Task: estimate the ML-r2SCAN+rVV10 result for the monoclinic ZrSnO4 (100) surface (P2/c, No. 13).
Answer: surface energy σ 1.7 J m-2

Q: What does ML-DFT (r2SCAN) give for amorphous aluminum silicon oxide (Si/(Al+Si) = 0.46) (remark: a learned potential made the glass)?
A: The per-atom formation energy is -3.0 eV per atom.